Rough figures, taken from calculations and perturbed at random

alpha-aluminum(III) oxide (R-3c), (V_Al–N_O) defect complex by approximate HSE06 (remark: N_O–v_Al(-4) may not be converged; N_O–v_Al can rearrange into a lower defect) => transition level above valence band (-3/-4) 4.33 eV
BN (F-43m), C on N's site next to Mg on B's site by approximate HSE06 => binding energy (positive if they attract) (C_N(+1) + Mg_B(0) → C_N–Mg_B(+1)) 1.79 eV
BAs (F-43m), P migration by the interstitial mechanism, zinc-blende, charge -1 by approximate r²SCAN => migration barrier (in all three dimensions) 1.55 eV
monoclinic ordered Hf0.5Zr0.5O2 (Pc), (N_O–C_O) defect complex, modeled as an ordered alloy by approximate HSE06 (remark: the host may rearrange around C_O–N_O(+7); C_O–N_O(+7) may not be converged; C_O–N_O(+5) may not be converged; a level of C_O–N_O may be missing) => transition level above valence band (+7/+5) 0.48 eV